Machine-learning estimates, not calculations

We ran ML-estimated HSE06 on S occupying one As site with one Na atom in place of a host Ga atom as its nearest neighbour in zinc-blende GaAs (remark: shallow levels aren't counted) and found that its 0/-1 ionization level above the VBM is 0.07 eV.

We ran surrogate HSE06 on Mo at a site normally held by Zn next to an extra H atom between lattice sites in sphalerite (ZnS) (remark: shallow levels aren't counted) and found that its ε(+1/0) above the valence band maximum is 1.96 eV.

We ran ML-estimated HSE06 on the C monovacancy and substitutional Ni on the Si site side by side in 4H-SiC (remark: shallow levels aren't counted) and found that its +1/0 charge-state transition energy above the VBM is 1.1 eV.

We ran ML-estimated HSE06 on a single W atom replacing Ga with Be at an interstitial site as its nearest neighbour in wurtzite GaN (remark: shallow levels aren't counted) and found that its (+1/0) level measured from the valence band maximum is 3.16 eV.